Values estimated by a neural network.

crystal  space group  system  functional  activation energy for migration [eV]
Mg11Cd7Se8S10  No. 119  vacancy-mediated Cd self-diffusion, ion charge: 1, path: the easiest  ML-HSE06 on a learned potential's paths  0.90
LiBe3NOF8  R3  F migration by the vacancy mechanism, charge: -1, path: the easiest  ML-HSE06 on a learned potential's paths  0.50
manganese telluride  No. 225  vacancy-mediated Mn self-diffusion, ion charge: 2, path: the easiest  ML-r2SCAN on a learned potential's paths  0.80
Na2P  P-6m2  Na migration by the interstitial mechanism, path: the easiest  ML-r2SCAN on a learned potential's paths  0.21
Ta3CrBi2O12  No. 111  vacancy-mediated Bi self-diffusion, ion charge: 3, path: the easiest  ML-HSE06 on a learned potential's paths  2.78
Ag2CdGeTe4  No. 82  vacancy-mediated Ag self-diffusion, path: the easiest  ML-r2SCAN+rVV10 on a learned potential's paths  0.64
Cs4MgBi2  No. 14  vacancy-mediated Mg self-diffusion, ion charge: 2, path: the easiest  ML-HSE06 on a learned potential's paths  0.88
Y3FeTe6  Ia-3  Y migration by the interstitial mechanism, charge: 3, path: the easiest  ML-r2SCAN on a learned potential's paths  1.21